ML estimates

Crystal  Space group  Case  Theory  Remark  Result
NiRh$_{4}$IrGa$_{2}$  #123  -  ML-r²SCAN  -  plasma frequency 3.4 eV
SrO (strontium oxide)  #225  substitutional F impurity at the O site (F$_\text{O}$), defect formation energy minimized over growth conditions  ML-r2SCAN with HSE06 band edges  further charges may be stable  formation energy with Fermi level in mid gap -1.2 eV
BaGe4Ga2  P21/c  (10-2) surface  ML-r2SCAN+rVV10  -  work function 3.7 eV
(001)-oriented ScCrO surface  #129  -  ML-r²SCAN  -  surface energy 1.1 J/m²
NbP4S10Cl5  P-1  -  ML-HSE  -  estimated band gap 2.5 eV
ZrIr$_{4}$Zn$_{8}$  #139  -  ML-r²SCAN  -  plasma frequency 4.6 eV
CsHgGeS$_{3}$  #12  neutral vacancy on the Cs sublattice (V$_\text{Cs}$), under cesium-rich conditions  ML-r2SCAN+rVV10  -  defect formation energy 4.3 eV
titanium nitride (001) bonded to corundum-type alumina(11$\bar{2}$0)  -  -  ML-r2SCAN+rVV10  this method failed a lab check  work of separation 1.1 J/m²
cubic strontium sulfide (100)/cubic bismuth orthosilicate (110) heterostructure  -  -  ML-r2SCAN+rVV10 with HSE06 band edges  -  valence offset (film less substrate) 1.4 eV
Ag2WO4  Fd-3m  (110) surface  ML-r2SCAN+U+rVV10  -  ionization potential 6.2 eV
Mg2PtN2  I4/mmm  -  ML-r²SCAN  without LO-TO splitting  top optical phonon 775 cm⁻¹
amorphous Ta0.9Zr0.1O2.45 on 4H-SiC  -  -  ML-r2SCAN with hybrid band edges  a learned potential made the glass; this method failed a lab check  electron barrier 0.3 eV